Read every value below as a machine-learned estimate of what the stated method would give, not as a calculation or measurement. Some random noise has been added.

Estimated r2SCAN+rVV10 puts the interfacial work of separation (both surfaces relaxed, impurity retained by the one that binds it more strongly) for Zr(0001) deposited over Cr at 0.58 monolayer coverage on Ti-ended TiB₂(0001) (aluminium diboride structure) (remark: this method has passed no lab check, and failed one on pairs that react) at 4.5 J m-2.
The value we adopt for the estimated r²SCAN solute segregation energy (energy with the dopant at its preferred interface site less that with it in the semiconductor) of C substituting for Si where WNi₄ meets Si(110) (remark: an idealized interface) is about -1.29 eV.
Within the estimated r2SCAN+rVV10 approximation, the film-substrate work of separation (including relaxation, with the impurity remaining on the surface where it is more stable) for Ag(001) bonded to TaN(101̄0) (tungsten carbide structure) with 6.5e14 atoms/cm² of Ti in between (remark: this method has passed no lab check, and failed one on pairs that react) takes the value 2.8 J m-2.
Within estimated r²SCAN, the energy of segregation (dopant at the optimal interface site minus dopant in the semiconductor) for the V₃Pt/Ge(111) heterointerface hosting Te at a site normally held by Ge (remark: an idealized interface) comes to -1.88 eV.
